Compound  Method  Remark  Formation energy [eV per atom]
amorphous Al0.25B0.63C0.07H0.05 (2.771 g/cc)  ML-r2SCAN+rVV10  a learned potential made the glass  0.16
amorphous In0.13P0.59S0.28  ML-r2SCAN+rVV10  a learned potential made the glass  -0.18